These calculated values have been blurred a little, so none is exact.

Approximate r2SCAN | Co alloyed with Ag (T = 900 K) | ΔE_seg (deepest site) | about -1.22 eV
If you need the ΔE_seg (deepest site) for Ge in Co at 700 K, approximate r2SCAN gives about -0.18 eV.
If approximate r2SCAN is used for K in Pt at 800 K, the resulting ΔE_seg (deepest site) is -2.53 eV.
This section concerns Mo alloyed with Mg (T = 450 K), whose ΔE_seg (deepest site) in approximate r2SCAN is about -0.42 eV.
Note that the approximate r2SCAN ΔE_seg (deepest site) for Au alloyed with Sb (T = 600 K) is -0.62 eV.
The approximate r2SCAN prediction for the ΔE_seg (deepest site) of Ti alloyed with Cr (T = 450 K) is -0.27 eV.
Going by approximate r2SCAN, the ΔE_seg (deepest site) for Co alloyed with Rh (T = 700 K) should be -0.72 eV.
Next is Ru alloyed with Pd (T = 500 K), where approximate r2SCAN puts the ΔE_seg (deepest site) at -0.6 eV.
Applied to Ta alloyed with Ba (T = 700 K), approximate r2SCAN gives the ΔE_seg (deepest site) as -1.40 eV.
With exchange and correlation described by approximate r2SCAN, the ΔE_seg (deepest site) for Al alloyed with Sr (T = 500 K) is -2.6 eV.
Note that the approximate r2SCAN ΔE_seg (deepest site) for Co alloyed with Zn (T = 550 K) is about -0.32 eV.
Next is Pt alloyed with Te (T = 450 K), where approximate r2SCAN puts the ΔE_seg (deepest site) at about -1.2 eV.
The entry for W alloyed with O (T = 700 K) records the approximate r2SCAN ΔE_seg (deepest site) as -3.88 eV.
The approximate r2SCAN number for the ΔE_seg (deepest site) of K in Rh at 900 K is -2.03 eV.
